Provenance: each value below was estimated by a machine-learned model emulating the named method, and none was calculated or measured. Some random noise has been added.

Applied to a complex of the Ge_Si substitutional defect and substitutional Ti on the Si site at nearest-neighbour separation in silicon, surrogate HSE06 gives the pair stabilization energy (energy saved by combining two neutral defects into a neutral complex) as 0.32 eV.
The surrogate HSE06 functional places the binding energy for silicon containing substitutional Be and Cu at a site normally held by Si as nearest neighbours (remark: all defects neutral) at 1.0 eV.
At the surrogate HSE06 level, the pairwise binding energy for the first-neighbour pair formed by a substitutional Hf atom and the Y-on-Si substitution in Si (Fd-3m) (remark: all defects neutral) is about 2.72 eV.
Turning to a substitutional Sr atom as a nearest neighbour of one Co atom in an interstitial position in silicon, the surrogate HSE06 binding energy (separated minus paired, all defects neutral) amounts to 2.5 eV.
With surrogate HSE06, the pairing energy (isolated neutral defects minus neutral pair, positive if bound) for the Bi_Si substitutional defect in the first coordination shell of the C_i defect in SiGe, ordered as zinc blende (the real alloy is random) is about 0.9 eV.
This section concerns the vacancy-dopant cluster BiN3V in Ge, whose full dissociation energy (cost of separating the cluster into a vacancy and individual dopants, all neutral) in surrogate HSE06 is 6.85 eV.
For silicon containing an interstitial Zr atom attached to a complex of one vacancy and two Ge on adjoining lattice sites (remark: all defects neutral), the surrogate HSE06 binding energy of the added interstitial is about 3.45 eV.
As for an interstitial Ni atom and a single H interstitial side by side in Ge (Fd-3m), the defect binding energy (pair and separate parts all uncharged, positive means bound) with surrogate HSE06 comes out at 1.79 eV.
The surrogate HSE06 trapping energy (energy released when the neutral cluster binds one more neutral interstitial) for interstitial Pt added to a cluster of one Be substituted next to a vacancy in silicon is 5.1 eV.
The surrogate HSE06 functional places the association energy (energy released on pairing, with all species neutral) for a single B atom replacing Ge adjacent to F at a site normally held by Si in SiGe at about 1.0 eV.
With surrogate HSE06, the pair binding strength (energy by which the neutral pair lies below its separate neutral constituents) for a complex of interstitial Co and the Pt_Ge substitutional defect at nearest-neighbour separation in SiGe, ordered as zinc blende (the real alloy is random) is 1.59 eV.
The value we adopt for the surrogate HSE06 pairwise binding energy of Ca substituting for Si and the H_i defect side by side in SiGe, ordered as zinc blende (the real alloy is random) (remark: all defects neutral) is 2.2 eV.
